{"formula": "Sc₆CoZn₅", "sg": "No. 123", "xc": "ML-r2SCAN meta-GGA", "elastic constant (C13) [GPa]": 63}
{"formula": "Sc₂HfN₂", "sg": "No. 71", "xc": "ML-r2SCAN meta-GGA", "elastic constant (C13) [GPa]": 83}
{"formula": "Cr₂SnW₄N₃", "sg": "No. 1", "xc": "ML-r2SCAN meta-GGA", "elastic constant (C13) [GPa]": 139}
{"formula": "Pr₃YSc₄O₁₂", "sg": "No. 6", "xc": "ML-r2SCAN meta-GGA", "elastic constant (C13) [GPa]": 122}
{"formula": "LaSc₄Te₅", "sg": "No. 71", "xc": "ML-r2SCAN+rVV10", "elastic constant (C13) [GPa]": 54}
{"formula": "MnSbSe₄", "sg": "No. 12", "xc": "ML-r2SCAN+rVV10", "elastic constant (C13) [GPa]": 24}
{"formula": "Au7Ge10Cl", "sg": "P-62m", "xc": "ML-r2SCAN meta-GGA", "elastic constant (C13) [GPa]": 62}
{"formula": "ZnNiPt2O6", "sg": "Cmmm", "xc": "ML-r2SCAN+U", "elastic constant (C13) [GPa]": 128}
{"formula": "Si₃CO₈", "sg": "No. 1", "xc": "ML-r2SCAN+rVV10", "elastic constant (C13) [GPa]": 15}
{"formula": "Al₂GaCo₄SiIr₄", "sg": "No. 99", "xc": "ML-r2SCAN meta-GGA", "elastic constant (C13) [GPa]": 188}
{"formula": "Co₅ZnGa₄", "sg": "No. 123", "xc": "ML-r2SCAN meta-GGA", "elastic constant (C13) [GPa]": 119}
{"formula": "Rb₂LiAlCl₆", "sg": "No. 4", "xc": "ML-r2SCAN+rVV10", "elastic constant (C13) [GPa]": 13}
{"formula": "Sc₉Zn₃Pd₃C₂", "sg": "No. 62", "xc": "ML-r2SCAN meta-GGA", "elastic constant (C13) [GPa]": 65}
{"formula": "Sr2MnAu3Ge4", "sg": "P-4m2", "xc": "ML-r2SCAN meta-GGA", "elastic constant (C13) [GPa]": 65}
{"formula": "CoNi₃Mg₄", "sg": "No. 139", "xc": "ML-r2SCAN meta-GGA", "elastic constant (C13) [GPa]": 75}
{"formula": "Ba₃SnSb₃PdAu₅", "sg": "No. 74", "xc": "ML-r2SCAN+rVV10", "elastic constant (C13) [GPa]": 55}
{"formula": "La3AsO3", "sg": "C2/m", "xc": "ML-r2SCAN meta-GGA", "elastic constant (C13) [GPa]": 56}
{"formula": "AgInSnS4", "sg": "Imma", "xc": "ML-r2SCAN+rVV10", "elastic constant (C13) [GPa]": 63}
{"formula": "YSe₄Zn₂Fe", "sg": "No. 166", "xc": "ML-r2SCAN meta-GGA", "elastic constant (C13) [GPa]": 37}
{"formula": "Ca₂YTaO₆", "sg": "No. 14", "xc": "ML-r2SCAN meta-GGA", "elastic constant (C13) [GPa]": 93}
{"formula": "Ti₃NbCl₄O₃F₇", "sg": "No. 1", "xc": "ML-r2SCAN+rVV10", "elastic constant (C13) [GPa]": 10}
{"formula": "Zr₃RuMo₈", "sg": "No. 123", "xc": "ML-r2SCAN meta-GGA", "elastic constant (C13) [GPa]": 142}
{"formula": "FrCaBr₃", "sg": "No. 194", "xc": "ML-r2SCAN+rVV10", "elastic constant (C13) [GPa]": 10}
{"formula": "Cs2HgO2", "sg": "I4/mmm", "xc": "ML-r2SCAN meta-GGA", "elastic constant (C13) [GPa]": 16}
{"formula": "Al2GeO5", "sg": "P21/c", "xc": "ML-r2SCAN meta-GGA", "elastic constant (C13) [GPa]": 119}
{"formula": "CsAg₂YNb₂O₈", "sg": "No. 147", "xc": "ML-r2SCAN+U", "elastic constant (C13) [GPa]": 39}
{"formula": "W₁₁Mo₅", "sg": "No. 6", "xc": "ML-r2SCAN meta-GGA", "elastic constant (C13) [GPa]": 198}
{"formula": "WMoCrPt", "sg": "No. 47", "xc": "ML-r2SCAN meta-GGA", "elastic constant (C13) [GPa]": 173}
{"formula": "LaMgSi₂", "sg": "No. 141", "xc": "ML-r2SCAN meta-GGA", "elastic constant (C13) [GPa]": 41}
{"formula": "Al4NbO8", "sg": "C2/m", "xc": "ML-r2SCAN meta-GGA", "elastic constant (C13) [GPa]": 125}
{"formula": "La₂Ag₃InAl₄", "sg": "No. 164", "xc": "ML-r2SCAN meta-GGA", "elastic constant (C13) [GPa]": 58}
{"formula": "MnCd₇As₁₂Br₄", "sg": "No. 39", "xc": "ML-r2SCAN meta-GGA", "elastic constant (C13) [GPa]": 29}